- rhombohedral LaIn5O12 (lanthanum indium oxide) [R-3m], (10-11) facet: ML-DFT-r2SCAN position of filled surface states above the valence band edge 0.222 eV
- orthorhombic dicesium pentasulfide (Cs2S5) [P212121], (011) facet: ML-r²SCAN+rVV10 position of filled surface states above the valence band edge 0.187 eV
- triclinic SrBi2B4O10(-111) slab [P-1]: ML-DFT-r2SCAN position of filled surface states above the valence band edge 0.388 eV
- cubic Ca2TiO4 (calcium titanium oxide) [Fd-3m], (110) facet: ML-DFT-r2SCAN position of filled surface states above the valence band edge 0.65 eV
- orthorhombic gallium phosphate (GaPO4) [Pnma], (010) facet: ML-DFT-r2SCAN position of filled surface states above the valence band edge 0.272 eV
- tetragonal SrSi4(PO4)6(100) slab [I-4]: ML-DFT-r2SCAN position of filled surface states above the valence band edge 1.62 eV
- triclinic CaCr2(P2O7)2(-112) slab [P-1]: ML-r²SCAN+U position of filled surface states above the valence band edge 0.498 eV
- monoclinic Cs3Te2H3SeO12(001) slab [P21/m]: ML-DFT-r2SCAN position of filled surface states above the valence band edge 0.256 eV
- cubic cesium hexafluorotitanate (Cs2TiF6) [Fm-3m], (110) facet: ML-DFT-r2SCAN position of filled surface states above the valence band edge 0.284 eV
- orthorhombic Ca2PdO3 (calcium palladium oxide) [Immm], (110) facet: ML-DFT-r2SCAN position of filled surface states above the valence band edge 0.190 eV
- monoclinic Ni2Sb2O7(11-1) slab [C2/m]: ML-r²SCAN+U position of filled surface states above the valence band edge 0.381 eV
- monoclinic U(C2O4)2·2H2O(20-1) slab [C2/c]: ML-r²SCAN+rVV10 position of filled surface states above the valence band edge 0.279 eV